K<sub>2</sub>Li<sub>3</sub>P<sub>3</sub>O<sub>10</sub> (C2/c, No. 15) was studied in ML-r²SCAN, where its low-frequency dielectric constant equals 6.02.
CaMoO4 (C2/m) was studied in ML-PBEsol+U, where its low-frequency dielectric constant equals 6.6.
Nd<sub>6</sub>Cu<sub>2</sub>NiO<sub>12</sub> (neodymium copper nickel oxide) (C2, No. 5) was studied in ML-PBEsol+U, where its low-frequency dielectric constant equals 22.6.
Within ML-r2SCAN and r2SCAN+rVV10, Zn<sub>4</sub>Te<sub>3</sub>S (Pc, No. 7) is found to have a low-frequency dielectric constant of 10.1.
Within ML-r2SCAN and r2SCAN+rVV10, HfZrSi2Se9O (P2/c) is found to have a low-frequency dielectric constant of 9.5.
ZnV2O6 (C2/m) was studied in ML-r²SCAN, where its low-frequency dielectric constant equals 19.8.
Na3TaSe4 (I-43m) was studied in ML-r2SCAN+rVV10, where its low-frequency dielectric constant equals 11.8.
Within ML-r2SCAN0, KBaScMoO<sub>6</sub> (P4<sub>2</sub>/mmc, No. 131) is found to have a low-frequency dielectric constant of 50.0.
Within ML-HSE06+D3, CuBSn<sub>2</sub>P<sub>4</sub> (I-42m, No. 121) is found to have a low-frequency dielectric constant of 13.7.
Within ML-r2SCAN and r2SCAN+rVV10, NbSbBr<sub>6</sub>O<sub>2</sub> (P2<sub>1</sub>/c, No. 14) is found to have a low-frequency dielectric constant of 9.2.
LiY<sub>8</sub>Cu<sub>3</sub>P<sub>4</sub>O<sub>8</sub> (P-3m1, No. 164) was studied in ML-r2SCAN, with HSE06's ε∞, where its low-frequency dielectric constant equals 21.4.
Within ML-r2SCAN0, MgY<sub>2</sub>F<sub>8</sub> (magnesium yttrium fluoride) (P2<sub>1</sub>/c, No. 14) is found to have a low-frequency dielectric constant of 7.2.
La<sub>3</sub>YCr<sub>2</sub>O<sub>12</sub> (lanthanum yttrium chromium oxide) (Pmc2<sub>1</sub>, No. 26) was studied in ML-r²SCAN, where its low-frequency dielectric constant equals 15.2.
Within ML-r2SCAN and HSE06, Tb<sub>5</sub>O<sub>4</sub>(SeO<sub>3</sub>)<sub>2</sub>Br<sub>3</sub> (C2/m, No. 12) is found to have a low-frequency dielectric constant of 15.3.
Within ML-r²SCAN, Li<sub>3</sub>Si<sub>2</sub>N<sub>10</sub>F<sub>3</sub> (P-4, No. 81) is found to have a low-frequency dielectric constant of 5.10.
Within ML-r²SCAN, MgAlBO<sub>4</sub> (P2<sub>1</sub>/m, No. 11) is found to have a low-frequency dielectric constant of 9.5.
CuPdC4Se4N4 (P63mc) was studied in ML-r2SCAN+rVV10 and HSE06, where its low-frequency dielectric constant equals 5.43.
Cu<sub>2</sub>PbGeS<sub>4</sub> (I-42m, No. 121) was studied in ML-r²SCAN, where its low-frequency dielectric constant equals 25.2.
Within ML-HSE06, K<sub>2</sub>TiS<sub>3</sub> (potassium titanium sulfide) (Cmcm, No. 63) is found to have a low-frequency dielectric constant of 12.3.
Within ML-r2SCAN+rVV10 and HSE06, CH3CoLi3O7P2 (P21/m) is found to have a low-frequency dielectric constant of 5.26.
Within ML-r2SCANh, Li<sub>8</sub>Zn<sub>7</sub>CdSb<sub>8</sub> (lithium zinc cadmium antimonide) (P6<sub>3</sub>22, No. 182) is found to have a low-frequency dielectric constant of 24.7.
Al<sub>3</sub>Ga<sub>5</sub>O<sub>12</sub> (aluminum gallium oxide) (Ia-3d, No. 230) was studied in ML-r2SCANh, where its low-frequency dielectric constant equals 11.5.
KCaBe<sub>2</sub>(BO<sub>3</sub>)<sub>2</sub>F (Fmm2, No. 42) was studied in ML-r²SCAN, where its low-frequency dielectric constant equals 7.0.
Within ML-r2SCAN and r2SCAN+rVV10, RbSnSeS<sub>2</sub> (P-1, No. 2) is found to have a low-frequency dielectric constant of 8.9.
MgTiO3 (R-3) was studied in ML-HSE06, where its low-frequency dielectric constant equals 17.6.
Within ML-r²SCAN, NaTl<sub>3</sub>Cr<sub>2</sub>O<sub>8</sub>(OH)<sub>6</sub> (R-3m, No. 166) is found to have a low-frequency dielectric constant of 9.9.
Within ML-HSEsol, In<sub>3</sub>AlP<sub>4</sub> (indium aluminum phosphide) (Pmn2<sub>1</sub>, No. 31) is found to have a low-frequency dielectric constant of 11.1.
Mg<sub>5</sub>NiO<sub>6</sub> (magnesium nickel oxide) (C2/m, No. 12) was studied in ML-r2SCAN0, where its low-frequency dielectric constant equals 9.4.
Within ML-r2SCAN+U, with HSE06's ε∞, TlCeNb<sub>2</sub>O<sub>8</sub> (thallium cerium niobium oxide) (C2/c, No. 15) is found to have a low-frequency dielectric constant of 26.1.
Mg<sub>2</sub>HgSe<sub>3</sub> (magnesium mercury selenide) (Cmc2<sub>1</sub>, No. 36) was studied in ML-HSEsol, where its low-frequency dielectric constant equals 9.3.
Within ML-r2SCANh, TaSbO5 (Cc) is found to have a low-frequency dielectric constant of 17.9.
Within ML-r2SCAN+U and HSE06, Bi<sub>3</sub>NiO<sub>6</sub> (bismuth nickel oxide) (P1, No. 1) is found to have a low-frequency dielectric constant of 33.6.